Estimates from a network trained on simulations for real and hypothetical materials:

ML-r2SCAN+rVV10 predicts that Na(110) on Ga2O3(100) (β-gallia structure) (remark: this method failed a lab check) has a W_sep of 0.7 J m-2.